1. Zr<sub>14.3</sub>Hf<sub>11</sub>Ti<sub>8</sub>O<sub>66.7</sub> glass: ML-r2SCAN with HSE06's shift (remark: a learned potential made the glass; this method failed a lab check) estimated Tauc gap 4.4 eV
2. amorphous Sr61O39 oxide: ML-r2SCAN with HSE06's shift (remark: a learned potential made the glass; this method failed a lab check) estimated Tauc gap 4.5 eV
3. tin-antimony-tellurium-selenium glass (8 at.% Sn, 27 at.% Sb, 47 at.% Te and 18 at.% Se): ML-r2SCAN with HSE06's shift (remark: a learned potential made the glass; this method failed a lab check) estimated Tauc gap 0.6 eV
4. amorphous Zr76Ga17Ge7 oxide: ML-r2SCAN with HSE06's shift (remark: a learned potential made the glass; this method failed a lab check) estimated Tauc gap 5.1 eV
5. germanium-tellurium-selenium glass (9 at.% Ge, 49 at.% Te and 42 at.% Se): ML-r2SCAN with HSE06's shift (remark: a learned potential made the glass; this method failed a lab check) estimated Tauc gap 0.8 eV
6. amorphous Sb20Si8Se72: ML-r2SCAN with HSE06's shift (remark: a learned potential made the glass; this method failed a lab check) estimated Tauc gap 1.4 eV
7. zirconium-tellurium-sulfur glass (34 at.% Zr, 31 at.% Te and 35 at.% S): ML-r2SCAN with HSE06's shift (remark: a learned potential made the glass; this method failed a lab check) estimated Tauc gap 1.5 eV
8. Zr<sub>21.8</sub>La<sub>8.3</sub>Al<sub>6.2</sub>O<sub>60.5</sub>N<sub>3.2</sub> glass: ML-r2SCAN with HSE06's shift (remark: a learned potential made the glass; this method failed a lab check) estimated Tauc gap 4.4 eV
9. B<sub>31.1</sub>Zr<sub>3.4</sub>P<sub>3.4</sub>O<sub>62</sub> glass: ML-r2SCAN with HSE06's shift (remark: a learned potential made the glass; this method failed a lab check) estimated Tauc gap 6.3 eV
10. amorphous Si54Ti46 oxide: ML-r2SCAN with HSE06's shift (remark: a learned potential made the glass; this method failed a lab check) estimated Tauc gap 4.6 eV
11. arsenic-tellurium-selenium glass (24 at.% As, 43 at.% Te and 33 at.% Se): ML-r2SCAN with HSE06's shift (remark: a learned potential made the glass; this method failed a lab check) estimated Tauc gap 0.9 eV
12. La<sub>22.4</sub>Sr<sub>7.7</sub>B<sub>6.5</sub>Ti<sub>4.1</sub>O<sub>59.3</sub> glass: ML-r2SCAN with HSE06's shift (remark: a learned potential made the glass; this method failed a lab check) estimated Tauc gap 4.7 eV
13. amorphous Ti91Mg9 oxide: ML-r2SCAN with HSE06's shift (remark: a learned potential made the glass; this method failed a lab check) estimated Tauc gap 4.0 eV
14. Si<sub>23.9</sub>B<sub>11.3</sub>O<sub>64.8</sub> glass: ML-r2SCAN with HSE06's shift (remark: a learned potential made the glass; this method failed a lab check) estimated Tauc gap 8.2 eV
15. Mg<sub>18.8</sub>Si<sub>18.8</sub>B<sub>2.4</sub>O<sub>60</sub> glass: ML-r2SCAN with HSE06's shift (remark: a learned potential made the glass; this method failed a lab check) estimated Tauc gap 6.0 eV
16. Hf<sub>24.2</sub>Ba<sub>7.3</sub>La<sub>5.1</sub>O<sub>63.4</sub> glass: ML-r2SCAN with HSE06's shift (remark: a learned potential made the glass; this method failed a lab check) estimated Tauc gap 5.5 eV